Estimated by a model fitted to DFT

Q: What does ML-estimated r2SCAN+rVV10 give for a film of CoSn(10-10) on SrNb4O6(001)?
A: The work per unit area to separate the interface into two free surfaces is 1.46 J m⁻².

Task: estimate the ML-estimated r2SCAN+rVV10 result for a film of Fe2B(001) on Cr3C(011).
Answer: work per unit area to separate the interface into two free surfaces 5.15 J m⁻²

Q: What does ML-estimated r2SCAN+rVV10 give for a film of TbHg(100) on ZrRh3(100)?
A: The work per unit area to separate the interface into two free surfaces is 4.06 J m⁻².

Q: What does ML-estimated r2SCAN+rVV10 give for a film of MgMoO4(110) on MgSiAs2(110)?
A: The work per unit area to separate the interface into two free surfaces is 0.65 J m⁻².

Task: estimate the ML-estimated r2SCAN+rVV10 result for a film of Ti2C(111) on PtAl(111).
Answer: work per unit area to separate the interface into two free surfaces 4.6 J m⁻²

Q: What does ML-estimated r2SCAN+rVV10 give for a film of Na3OCl(100) on ScAuSn(110)?
A: The work per unit area to separate the interface into two free surfaces is 1.55 J m⁻².

Task: estimate the ML-estimated r2SCAN+rVV10 result for a film of ZnSe(110) on ZnAl2S4(110).
Answer: work per unit area to separate the interface into two free surfaces 0.47 J m⁻²

Q: What does ML-estimated r2SCAN+rVV10 give for a film of LaCuO3(10-14) on K2Se(110) (remark: this method failed a lab check: work of separation)?
A: The work per unit area to separate the interface into two free surfaces is 1.01 J m⁻².

Task: estimate the ML-estimated r2SCAN+rVV10 result for a film of tetragonal BaTiO3(100) on Te2SO7(010).
Answer: work per unit area to separate the interface into two free surfaces 0.26 J m⁻²

Q: What does ML-estimated r2SCAN+rVV10 give for a film of Sm(0001) on Rb2PtCl6(111) (remark: this method failed a lab check: work of separation)?
A: The work per unit area to separate the interface into two free surfaces is 2.03 J m⁻².

Task: estimate the ML-estimated r2SCAN+rVV10 result for a film of MnAl(001) on PbTi3O7(001) (remark: this method failed a lab check: work of separation).
Answer: work per unit area to separate the interface into two free surfaces 1.91 J m⁻²

Q: What does ML-estimated r2SCAN+rVV10 give for a film of MgPd(111) on Ru7B3(0001)?
A: The work per unit area to separate the interface into two free surfaces is 3.5 J m⁻².

Task: estimate the ML-estimated r2SCAN+rVV10 result for a film of Zr3Te(110) on MgO2H2(0001) (remark: this method failed a lab check: work of separation).
Answer: work per unit area to separate the interface into two free surfaces 1.08 J m⁻²

Q: What does ML-estimated r2SCAN+rVV10 give for a film of NiSi(111) on SnSe(010) (Cmcm) (remark: this method failed a lab check: work of separation)?
A: The work per unit area to separate the interface into two free surfaces is 1.46 J m⁻².

Task: estimate the ML-estimated r2SCAN+rVV10 result for R-3m NaYS2(10-14) on Cmcm Sr3Sn2O7(100).
Answer: work per unit area to separate the interface into two free surfaces 1.46 J m⁻²

Task: estimate the ML-estimated r2SCAN+rVV10 result for a film of HfO2(001) (Pbca) on RbI(100).
Answer: work per unit area to separate the interface into two free surfaces 0.48 J m⁻²

Q: What does ML-estimated r2SCAN+rVV10 give for a film of BaNbO3(110) on CuAu(001)?
A: The work per unit area to separate the interface into two free surfaces is 1.62 J m⁻².

Task: estimate the ML-estimated r2SCAN+rVV10 result for Pt3Sn(111) on CaMoO4(112) (remark: this method failed a lab check: a work of adhesion's change between two substrates).
Answer: reversible work per unit area to separate the interface into two free surfaces 0.66 J m⁻²

Task: estimate the ML-estimated r2SCAN+rVV10 result for Fddd TiGe2(010) on Imm2 Cu2SnTe3(101).
Answer: work per unit area to separate the interface into two free surfaces 1.04 J m⁻²

Q: What does ML-estimated r2SCAN+rVV10 give for a film of K2HgO2(110) on SnNb2O6(100)?
A: The work per unit area to separate the interface into two free surfaces is 0.46 J m⁻².

Task: estimate the ML-estimated r2SCAN+rVV10 result for a film of Ag2SO4(001) on LaYO3(110).
Answer: work per unit area to separate the interface into two free surfaces 1.45 J m⁻²

Task: estimate the ML-estimated r2SCAN+rVV10 result for Ti(0001) on Al2O3(0001) (corundum structure) (remark: this method failed a lab check: a work of adhesion's change between two substrates).
Answer: reversible work per unit area to separate the interface into two free surfaces 2.1 J m⁻²

Task: estimate the ML-estimated r2SCAN+rVV10 result for Pm-3m HoMg(110) on P63/mmc Tm(0001).
Answer: work per unit area to separate the interface into two free surfaces 2.16 J m⁻²

Task: estimate the ML-estimated r2SCAN+rVV10 result for a film of RbTmS2(10-14) on Bi2O2Te(103).
Answer: work per unit area to separate the interface into two free surfaces 0.89 J m⁻²